Estimated by a model fitted to DFT

Crystal	Symmetry	Case	Functional	Remark	Result
wurtzite zinc oxide	-	Cu$_{\mathrm{Zn}}$-Se$_{\mathrm{O}}$ associate	ML-HSE06 hybrid DFT	shallow levels aren't counted	(2+/+) level relative to the valence band maximum 0.17 eV
C	Fd-3m	Al on C's site next to interstitial Cr	ML-HSE06 hybrid DFT	shallow levels aren't counted	(+/0) level relative to the valence band maximum 3.06 eV
wurtzite BeO	P63mc	Ga on Be's site next to Sc on Be's site	surrogate HSE06 hybrid DFT	shallow levels aren't counted	(2+/0) level relative to the valence band maximum 6.15 eV
diamond cubic silicon	-	Ag$_{\mathrm{Si}}$-N$_{\mathrm{Si}}$ associate	ML-predicted HSE06 hybrid DFT	shallow levels aren't counted	(+/0) level relative to the valence band maximum 0.19 eV
h-boron nitride	P6$_{3}$/mmc	Br$_{\mathrm{N}}$-F$_{\mathrm{i}}$ associate	ML-estimated HSE06 hybrid DFT	shallow levels aren't counted	(+/-) level relative to the valence band maximum 4.48 eV
4H-silicon carbide	P6$_{3}$mc	complex of a substitutional vanadium impurity at the silicon site and interstitial beryllium	surrogate HSE06 hybrid DFT	shallow levels aren't counted	(2+/+) level relative to the valence band maximum 0.71 eV
hafnium oxide	Pca2$_{1}$	Lu$_{\mathrm{Hf}}$-Nb$_{\mathrm{Hf}}$ associate	estimated HSE06 hybrid DFT	shallow levels aren't counted	(0/-) level relative to the valence band maximum 4 eV
bixbyite In2O3	Ia-3	Cl on O's site next to a vacancy of In	ML-estimated HSE06 hybrid DFT	shallow levels aren't counted	(2+/+) level relative to the valence band maximum 0.48 eV
wurtzite gallium nitride	P6$_{3}$mc	In$_{\mathrm{Ga}}$-P$_{\mathrm{Ga}}$ associate	estimated HSE06 hybrid DFT	shallow levels aren't counted	(2+/0) level relative to the valence band maximum 2.94 eV
cubic Y2O3	Ia-3	Sn on Y's site next to Ta on Y's site	surrogate HSE06 hybrid DFT	shallow levels aren't counted	(0/-) level relative to the valence band maximum 4.89 eV
α-alumina	R$\bar{3}$c	Ba$_{\mathrm{Al}}$-Cl$_{\mathrm{i}}$ associate	ML-estimated HSE06 hybrid DFT	shallow levels aren't counted	(2+/+) level relative to the valence band maximum 0.8 eV
diamond-cubic germanium	-	Bi$_{\mathrm{Ge}}$-V$_{\mathrm{Ge}}$ associate	estimated HSE06 hybrid DFT	shallow levels aren't counted	(-/2-) level relative to the valence band maximum 0.42 eV
CuAu-I ordered InGaAs2	P-4m2	Be on Ga's site next to Mg on In's site, an ordered alloy	estimated HSE06 hybrid DFT	shallow levels aren't counted	(0/2-) level relative to the valence band maximum 0.13 eV
ordered Hf$_{0.5}$Zr$_{0.5}$O$_{2}$	Pc	Ge$_{\mathrm{Zr}}$-Y$_{\mathrm{Hf}}$ associate, ordered alloy phase	surrogate HSE06 hybrid DFT	shallow levels aren't counted	(+/0) level relative to the valence band maximum 0.64 eV
cuprous oxide	Pn$\bar{3}$m	W$_{\mathrm{Cu}}$-Zn$_{\mathrm{Cu}}$ associate	ML-predicted HSE06 hybrid DFT	shallow levels aren't counted	(2+/+) level relative to the valence band maximum 0.94 eV
zinc-blende ZnTe	-	Li$_{\mathrm{Zn}}$-V$_{\mathrm{Zn}}$ associate	surrogate HSE06 hybrid DFT	shallow levels aren't counted	(0/-) level relative to the valence band maximum 0.1 eV
tetragonal SrTiO3	I4/mcm	B on Ti's site next to Mg on Sr's site	estimated HSE06 hybrid DFT	shallow levels aren't counted	(+/0) level relative to the valence band maximum 0.59 eV
cubic cadmium telluride	-	P$_{\mathrm{Cd}}$-Cl$_{\mathrm{i}}$ associate	estimated HSE06 hybrid DFT	shallow levels aren't counted	(2+/0) level relative to the valence band maximum 0.37 eV
quartz-type germanium dioxide	-	Al$_{\mathrm{Ge}}$-Si$_{\mathrm{O}}$ associate	ML-predicted HSE06 hybrid DFT	shallow levels aren't counted	(2+/+) level relative to the valence band maximum 2.22 eV
β-Si3N4	P63/m	O on N's site next to interstitial Cr	ML-predicted HSE06 hybrid DFT	shallow levels aren't counted	(+/0) level relative to the valence band maximum 3.19 eV
monoclinic gallium oxide	-	Sr$_{\mathrm{Ga}}$-V$_{\mathrm{Ga}}$ associate	ML-estimated HSE06 hybrid DFT	shallow levels aren't counted	(+/0) level relative to the valence band maximum 1.3 eV
ceria (CeO$_{2}$)	Fm$\bar{3}$m	complex of a substitutional gallium impurity at the cerium site and interstitial vanadium	ML-HSE06 hybrid DFT	shallow levels aren't counted	(0/-) level relative to the valence band maximum 3.13 eV
hafnon (hafnium silicate)	-	Al$_{\mathrm{Si}}$-V$_{\mathrm{Si}}$ associate	ML-predicted HSE06 hybrid DFT	shallow levels aren't counted	(0/-) level relative to the valence band maximum 1.22 eV
monoclinic zirconia	-	La$_{\mathrm{Zr}}$-Lu$_{\mathrm{Zr}}$ associate	ML-estimated HSE06 hybrid DFT	shallow levels aren't counted	(+/0) level relative to the valence band maximum 0.48 eV
InGaZnO4	P2/m	Al on Ga's site next to La on In's site, an ordered alloy	surrogate HSE06 hybrid DFT	shallow levels aren't counted	(+/0) level relative to the valence band maximum 0.16 eV
zinc-blende Si$_{0.5}$Ge$_{0.5}$	F$\bar{4}$3m	P$_{\mathrm{Ge}}$-Cr$_{\mathrm{i}}$ associate, ordered alloy phase	surrogate HSE06 hybrid DFT	shallow levels aren't counted	(2+/+) level relative to the valence band maximum 0.33 eV
MgO	Fm-3m	Li on Mg's site next to Se on O's site	ML-estimated HSE06 hybrid DFT	shallow levels aren't counted	(0/-) level relative to the valence band maximum 1.87 eV
rhombohedral lanthanum aluminate	R$\bar{3}$c	Be$_{\mathrm{Al}}$-Cl$_{\mathrm{O}}$ associate	ML-HSE06 hybrid DFT	shallow levels aren't counted	(4+/2+) level relative to the valence band maximum 0.16 eV
zinc-blende GaSb	F-43m	Be on Ga's site next to Ca on Ga's site	estimated HSE06 hybrid DFT	shallow levels aren't counted	(-/2-) level relative to the valence band maximum 0.18 eV
2H-WS2	P63/mmc	Nb on W's site next to P on W's site	estimated HSE06 hybrid DFT	shallow levels aren't counted	(-/2-) level relative to the valence band maximum 0.71 eV
3C-gallium phosphide	-	Cl$_{\mathrm{i}}$-H$_{\mathrm{i}}$ associate	estimated HSE06 hybrid DFT	shallow levels aren't counted	(0/2-) level relative to the valence band maximum 1.92 eV
zircon (ZrSiO$_{4}$)	-	P$_{\mathrm{Si}}$-Y$_{\mathrm{Si}}$ associate	estimated HSE06 hybrid DFT	shallow levels aren't counted	(0/2-) level relative to the valence band maximum 5.79 eV